Estimates, from a fitted model

# ML-estimated in-plane lattice constant [Å]; ML-estimated Debye temperature Θ_D [kelvin]; ML-estimated bulk modulus [GPa]
cubic intermetallic Y0.14Zr0.86Fe2 [Fd-3m] is 7.66 410 137
cubic lithium cadmium tin sulfide (Li2CdSn3S8) [Fd-3m] is 11.17 270 59
tetragonal Ca17Ho16Zn8Pt4O57 [I4/m] is 10.81 410 143
cubic lithium copper fluoride (Li2CuF6) [Fm-3m] is 5.741 390 45.7
tetragonal manganese silver phosphide (MnAg5P) [P4/mmm] is 4.182 200 86
rhombohedral rubidium lanthanum cerium oxide (RbLa0.05Ce0.95O2) [R-3m] is 3.777 310 71
tetragonal RbSbBr3 [I4/mmm] is 7.85 140 14.5
hexagonal cobalt cadmium iodide (Co0.89Cd0.11I2) [P63mc] is 4.877 120 16.0
tetragonal NaLi3SiS4 [I41/a] is 9.12 360 33.6
tetragonal zirconium bismuth nitride (Zr2BiN2) [I4/mmm] is 3.526 280 109
CaS0.38O0.62 [Fm-3m] is 4.419 510 86
Ca2ZnRe0.96Br0.04O6 [Fm-3m] is 7.23 440 155
tetragonal Ru4CoGeB2 [I4/mcm] is 6.51 400 265
hexagonal yttrium silver sulfide (YAgS2) [P63/mmc] is 4.124 240 61
KCaSiO3F [P-6m2] is 5.510 480 70
hexagonal sodium beryllium nitride (NaBeN) [P63/mmc] is 3.329 690 77